Provenance: each value below was estimated by a machine-learned model emulating the named method, and none was calculated or measured. Some random noise has been added.

The ML-r2SCAN prediction for the work of separation of the NiAl(110)-on-WB(112) (α-MoB structure) interface carrying Cl at 2/3 monolayer coverage (remark: not checked against measurements) is 0.44 J/m².
The ML-r2SCAN functional places the separation energy per unit area (after relaxation, impurity kept on the side that minimizes the energy) for NiAl(110) bonded to Si-ended CoSi(111) (FeSi structure) with O at 7.5 atoms per nm² in between (remark: not checked against measurements) at 1.1 J/m².
ML-r2SCAN+rVV10 puts the relaxed interfacial work of separation for V(110) on Zr-ended 211 MAX-type Zr2SnC(0001) with 9.2e14 atoms/cm² of Cl between them (remark: this method has passed no lab check, and failed one on pairs that react) at 0.59 J/m².
With the ML-r2SCAN functional, the relaxed separation work (lower of the values for leaving the impurity on the film or on the substrate) for the CoAl(110)/WSi-ended W5Si3(110) (W5Si3 structure) junction incorporating a sheet density of 9.0e14 B atoms per cm² (remark: not checked against measurements) works out to about 3.4 J/m².
The short answer is that the ML-r2SCAN+rVV10 work of separation (relaxed, with the impurity staying on whichever surface gives the lower energy) for Pt(111) on rock salt-type MgO(110) with an amount of H equivalent to 2/3 ML between them (remark: this method failed a lab check: a work of adhesion's change between two substrates) is 1.78 J/m2.
For the W(110)/ZrN(001) (rock salt structure) junction incorporating Mn at 4.8 atoms per nm² (remark: this method has passed no lab check, and failed one on pairs that react), ML-r2SCAN+rVV10 gives the work of adhesion (energy per area to part the interface into relaxed surfaces, leaving the impurity where the energy is lower) as about 3.5 J/m2.
The ML-r2SCAN+rVV10 result for the work of separation (relaxed, with the impurity staying on whichever surface gives the lower energy) of the Co(0001)/Al-ended 211 MAX-type Ti2AlN(0001) interface after the addition of 5.8e14 atoms/cm² of N (remark: this method has passed no lab check, and failed one on pairs that react) is 2.9 J/m2.
The ML-r2SCAN functional places the relaxed separation work (lower of the values for leaving the impurity on the film or on the substrate) for Ta(110) bonded to In2O3(110) (bixbyite structure) with B at an areal density of 12.4 nm^-2 in between (remark: not checked against measurements) at about 1.8 J/m2.
If you need the interfacial work of separation for baddeleyite-type ZrO2(111) coated with In(101), with C at a coverage of 1/3 ML at the boundary (remark: this method failed a lab check: a work of adhesion's change between two substrates), ML-r2SCAN+rVV10 gives about 0.7 J/m2.
Question: For HfO2(111) (baddeleyite structure) coated with CuZn(110), with an amount of O equivalent to 0.75 ML at the boundary (remark: not checked against measurements), what is the interfacial work of separation in ML-r2SCAN? Answer: 1.5 J/m².
Next is the interface between TiN(001) and rock salt-type MgO(110) containing an amount of Cl equivalent to 0.12 ML (remark: this method failed a lab check: a work of adhesion's change between two substrates), where ML-r2SCAN+rVV10 puts the relaxed work of separation (impurity left on the energetically preferred surface) at about 0.7 J/m2.
